crystal, space group, method, result
CsZrF5, P3112, ML-r²SCAN, predicted a_V (lowest direct gap) -1.01 eV
orthorhombic Ag₂Li₆Se₆Ti, Pmn2₁, ML-r²SCAN, energy separation between the two highest valence bands 0.016 eV
monoclinic In₃La₈Te₄, C2/m, ML-r2SCAN+rVV10, energy of cohesion 4.65 eV per atom
Zr2Ti2SiGeC2, Imm2, ML-r²SCAN, ε_2^inter(0.5 eV) 41.5
tetragonal NaNi₃Np₃O₁₇Rb₄Sn, I4/mmm, ML-r2SCAN+U, MFA critical temperature T_c 75 K
orthorhombic Ag₂AsBa₃F₁₄, Pbcn, ML-r²SCAN, ∂E_g/∂p -3 meV/GPa
tetragonal TaTi₂Zn, P4/mmm, ML-r²SCAN, bulk modulus 126 GPa
InBiF6, R-3, ML-r2SCAN shifted to the HSE06 gap, long-wavelength refractive index 1.577